Estimates, from a fitted model

Columns: ML-estimated refractive index; ML-estimated atomic volume Ω [Å³]; ML-estimated Debye characteristic temperature [K]
Cd₂Nb₂S₇: 3.04 22 247
Al₀.₈₃Fe₀.₁₇N: 2.19 10.5 794
Cs₂Mn₂S₃O₁₂: 1.58 15.5 306
Bi3Ho5O12 [Ia-3d]: 2.18 15.1 317
SnCs₂F₆: 1.44 19.8 174
Au₂Se₃: 3.96 24 149
In₄SrSi₅O₁₇: 1.77 11.9 497
KCPO [#160]: 1.73 21 225
NaRbTeH₆O₆: 1.64 11.7 292
Ba₅Yb₇.₈₅Eu₀.₁₅Zn₄O₂₁: 2.00 13.9 358
GaMoO4Cl: 1.90 16.2 327
NH₄TaO₃: 1.82 9.2 340
ReNaH₆O₇: 1.63 10.7 295
Ag₄NiF₆: 1.73 13.5 216
(NH4)2SnI6: 2.09 22 142
Cs₂SnI₅.₀₇Cl₀.₉₃ [#225]: 2.01 42 101
Li0.04K0.96BrO3: 1.67 16.9 247
NiSrC₂O₆: 1.73 11.1 478
HgMgAs₂O₇ [#2]: 1.83 12.8 350
Li₂TeCl₆: 1.93 24 209
Zr₀.₈Y₀.₂O₁.₈₉₃: 2.13 12.1 560
PbZr₀.₂₄Ti₀.₇₆O₃: 2.50 13.2 307
Sr2IrWO6: 2.40 12.8 324
Eu₅Ge₂Ba₂O₁₃: 1.99 14.5 349